| Crystal | Symmetry | System | Theory | Remark | Result |
|---|---|---|---|---|---|
| La8Mn4IrAu3 | No. 123 | single Au ↔ Mn site swap, charge: 0 | ML-r2SCAN meta-GGA | - | antisite pair formation energy (nearby sites) -0.07 eV |
| Ni6SbPS | Pmmm | (100) surface | an ML model of the study of adsorption in HSE06+D4 (starting from r²SCAN+rVV10's structures) | - | ΔE_ads of O (HSE06-D4) 0.92 eV |
| Fe14AlGe | Pm-3m | (100) surface | ML-RPBE | - | Ead of H using RPBE -0.46 eV |
| cuprite Cu2O(110) covered by tetragonal InGaP2(100) [zincblende (110)] | - | - | ML-r²SCAN+rVV10 | this method failed a lab check | work of separation per unit area 1.41 J/m² |
| a-Ta18.9Sc13.5Al6.2O30.7N30.7 | - | - | ML-r²SCAN with HSE06's shift | a learned potential made the glass; this method failed a lab check | predicted Tauc gap 3.34 eV |
| TlMgGaF6 | No. 74 | - | ML-r2SCAN meta-GGA | - | ΔEf -3.05 eV per atom |
| Rb4Nb2Si8Te23 | No. 2 | - | ML-r2SCAN meta-GGA | - | hole effective mass mh* 2.20 m_0 |
| YZnAsO | No. 129 | substitutional vanadium on the Zn site | ML-HSE06 hybrid DFT | further charges may be stable | transition level ε(0/−) measured from the VBM 1.22 eV |
| a-Ta0.9Pr0.1O2.4 gate dielectric on monolayer WS2 | - | - | ML-r²SCAN with hybrid band edges | a learned potential made the glass; this method failed a lab check; 4f levels left out | electron injection barrier 0.85 eV |
| In | No. 139 | dilute As impurity | ML-r2SCAN meta-GGA | - | heat of solution with respect to the pure elemental solute 0.44 eV |
| pseudobrookite-type Ta3N5(110) with a Pt(001) overlayer | - | - | ML-r²SCAN+rVV10 with HSE06 band edges | - | φBn 0.84 eV |
| a-Al33Si5.8O61.2 | - | - | an ML model of a learned potential | - | ρ 2.83 g cm⁻³ |
| Mg3Ta2O8 | No. 15 | - | ML-r2SCAN meta-GGA | - | CBM effective mass 4.4 m_0 |
| Al0.9375In0.0625N/Ga0.125Al0.875N heterostructure grown on ZnO(0001) | - | - | ML-HSE06 + spin-orbit coupling | this method failed a lab check | conduction band offset of Al0.875Ga0.125N with respect to In0.0625Al0.9375N 0.12 eV |
| a-Ga0.7La0.3O1.5 gate dielectric on GaN | - | - | ML-r²SCAN with hybrid band edges | a learned potential made the glass; this method failed a lab check | electron injection barrier 0.96 eV |
| Ni3ZnAs2 | I213 | (211) surface | ML-DFT (PBEsol) | - | E_surf 1.05 J/m² |
| half-Heusler YNiSb(110) grown on rhombohedral Bi2GeTe4(0001) | - | - | ML-r²SCAN+rVV10 with HSE06 band edges | - | valence band offset of YNiSb with respect to Bi2GeTe4 0.62 eV |
| Ni2AuCo | P21 | - | ML-r²SCAN+rVV10 | - | bulk modulus K 199 GPa |
| Zr4CoIr | No. 38 | - | ML-DFT (PBEsol) | - | ΔEf -0.45 eV per atom |
| (041) SrCd4Sn2 surface | No. 65 | - | ML-r2SCAN meta-GGA | - | E_surf 0.50 J/m² |
| Ir2Mo4N3 | No. 194 | - | ML-DFT (PBEsol) | - | electrical resistivity at 300 K 25.6 μΩ cm |
| monolayer ZrNCl on a TiTe2 electrode | - | - | ML-r²SCAN+rVV10 | - | rigid work of separation 0.22 J/m² |
| TbAs3Te6 | P21/m | interstitial H | an ML model of the study of a defect (r²SCAN+rVV10, against HSE06's band edges) | further charges may be stable | ΔHf of the defect at EF = E_VBM + Eg/2 in its most favorable growth limit 1.42 eV |
| CaMg3(CO3)4 | No. 148 | - | ML-r2SCAN meta-GGA | - | bulk modulus K 112 GPa |